Surrogate-model predictions

{"compound": "Cmcm YSi(010) on R-3m Bi2Te2S(0001)", "method": "estimated r2SCAN+rVV10", "remark": "this method failed a lab check: work of separation", "W_sep [J/m²]": 1.22}
{"compound": "Ta2AlC(0001)/AuSn(10-11) junction", "method": "estimated r2SCAN+rVV10", "W_sep [J/m²]": 3.29}
{"compound": "Pt(111)/TiIr3(111) junction", "method": "estimated r2SCAN+rVV10", "W_sep [J/m²]": 5.18}
{"compound": "FeRh(111)/ZrB2(0001) junction", "method": "estimated r2SCAN+rVV10", "W_sep [J/m²]": 4.67}
{"compound": "Co2FeAl(111)/tetragonal BaTiO3(100) junction", "method": "estimated r2SCAN+rVV10", "remark": "this method failed a lab check: work of separation", "W_sep [J/m²]": 1.98}
{"compound": "Pmmn RuB2(001) on P-6m2 WC(10-10)", "method": "estimated r2SCAN+rVV10", "W_sep [J/m²]": 3.83}
{"compound": "F-43m HoAuSn(110) on R-3c LaAlO3(11-20)", "method": "estimated r2SCAN+rVV10", "W_sep [J/m²]": 1.55}
{"compound": "FeCo(110)/LaAsTe(101) junction", "method": "estimated r2SCAN+rVV10", "remark": "this method failed a lab check: work of separation", "W_sep [J/m²]": 1.44}
{"compound": "LiZn(100)/Ag2O(100) junction", "method": "estimated r2SCAN+rVV10", "remark": "this method failed a lab check: work of separation", "W_sep [J/m²]": 3.21}
{"compound": "TaN(10-10) [P-62m]/Li(100) junction", "method": "estimated r2SCAN+rVV10", "W_sep [J/m²]": 3.02}
{"compound": "Ca(111)/ZrPtGe(001) junction", "method": "estimated r2SCAN+rVV10", "W_sep [J/m²]": 2.79}
{"compound": "W(110) bonded to FeB-structured ZrSi(210)", "method": "estimated r2SCAN+rVV10", "remark": "this method has passed no lab check, and failed one on pairs that react", "W_sep [J/m²]": 4.05}
{"compound": "NbSe3(001)/Rb2PbCl6(100) junction", "method": "estimated r2SCAN+rVV10", "remark": "this method failed a lab check: work of separation", "W_sep [J/m²]": 0.24}
{"compound": "I4/mmm Rb2HgO2(001) on Fm-3m LiBr(100)", "method": "estimated r2SCAN+rVV10", "W_sep [J/m²]": 0.23}
{"compound": "P-62m CaAgAs(10-10) on Fm-3m CaSe(100)", "method": "estimated r2SCAN+rVV10", "W_sep [J/m²]": 0.86}
{"compound": "P4/mmm CoPt(001) on Pnma LaRhO3(100)", "method": "estimated r2SCAN+rVV10", "remark": "this method failed a lab check: work of separation", "W_sep [J/m²]": 3.15}